Learned estimates of DFT results for possibly hypothetical materials (not simulated directly)

Si0.96875Ge0.03125/Al0.9375Ga0.0625As interface, (110) orientation, at the in-plane lattice constant of Ge by ML-HSE06+SOC (remark: this method failed a lab check) => barrier height for electrons going from Si0.96875Ge0.03125 to Al0.9375Ga0.0625As 0.47 eV